Neural-network predictions for possibly hypothetical materials

| compound | symmetry | case | functional | remark | result |
|---|---|---|---|---|---|
| rhombohedral RbHoSe₂(0001) with a tetragonal Ba₂ZnN₂(001) overlayer | - | - | ML-r²SCAN+rVV10 with HSE06 band edges | 4f levels left out | valence offset (film less substrate) 0.44 eV |
| Ag2 Ga1 K3 S4 | P4₂/nmc | temperature: 300 | ML-r²SCAN+rVV10 | - | mean lattice thermal conductivity with one isotope of each element at 300 K by the Boltzmann equation in r2SCAN 0.71 W/(m K) |
| cubic LaRh₂(110) contact on orthorhombic MoO₃(100) | - | - | ML-r²SCAN+rVV10 with HSE06 band edges | this method failed a lab check | electron barrier 0.18 eV |
| C4 Co1 Cu2 O2 | P-43m | (210) slab | ML-r²SCAN+D4 | - | work function 5.12 eV |